All results below come from a machine-learned surrogate that estimates what the named method would give; none is a calculation or measurement. Some random noise has been added.

The entry for an extra Mo atom between lattice sites sitting between the VGe2 (CrSi2 type) film and the Si(111) surface (remark: an idealized interface) records the surrogate r2SCAN segregation energy (best interface site versus semiconductor bulk, negative values favour pile-up) as -2.5 eV.
Note that the surrogate r2SCAN interface segregation energy for the S_i defect at the interface between ScNiSi and Si(111) (remark: an idealized interface) is -1.3 eV.
What does surrogate r2SCAN give for the interface segregation energy (referenced to the dopant inside the semiconductor, negative if the best interface site attracts it) of interstitial Zr at the interface of amorphous Nb0.9Ti0.1O2.45 on SiGe(001) (remark: an idealized interface; a learned potential made the glass)? -1.7 eV.
Result for the O interstitial located at the Si(001)/Sn (white tin) boundary (remark: an idealized interface), surrogate r2SCAN level, segregation energy per dopant atom: about 0.12 eV.
According to surrogate r2SCAN, the energy of segregation (dopant at the optimal interface site minus dopant in the semiconductor) for Bi occupying one Si site at the junction of ScCu and Si(001) (remark: an idealized interface) equals -0.9 eV.
The dopant segregation energy (best interface site relative to the semiconductor interior, negative if the interface is preferred) obtained with surrogate r2SCAN for substitutional Al sitting between the PtGe film and the Si(111) surface (remark: an idealized interface) is about -1.8 eV.
